{"compound": "Ti2AlC/InGaP2(001) interface", "method": "ML-r2SCAN", "interface energy [J/m²]": -0.46}
{"compound": "cubic NiBiSe", "space_group": "No. 198", "method": "ML-LDA", "formation energy [eV/atom]": -0.27}
{"compound": "1L tungsten disulfide in contact with iridium(100)", "method": "ML-r2SCAN+rVV10", "unrelaxed work of separation [J/m²]": 1.66}
{"compound": "orthorhombic Al2CdC", "space_group": "No. 63", "method": "ML-PBEsol", "shear modulus [GPa]": 52}
{"compound": "tetragonal YFe(SbO4)2", "space_group": "No. 119", "method": "ML-r2SCAN+U", "hole mass [m_e]": 3.3}
{"compound": "amorphous Ge63Sr37 oxide", "method": "ML-r2SCAN", "remark": "a learned potential made the glass", "estimated gap with tail states [eV]": 3.58}
{"compound": "amorphous (Al2O3)0.258(SiO2)0.49(TiO2)0.185(La2O3)0.066", "method": "ML-HSE06", "remark": "a learned potential made the glass", "estimated gap with tail states [eV]": 4.67}
{"compound": "Sr", "space_group": "Im-3m", "system": "dilute Pd solute", "method": "ML-r2SCAN", "heat of solution from its element [eV]": -0.49}